A fitted model's guesses for real and hypothetical materials.

NiSr (P4/nmm) by ML-DFT-r2SCAN => interband ε2 at 1.5 eV 13.5
tetragonal FeCu₃Ni₈Bi₂ (I4/mmm) by ML-DFT-r2SCAN => interband ε2 at 1.5 eV 34.2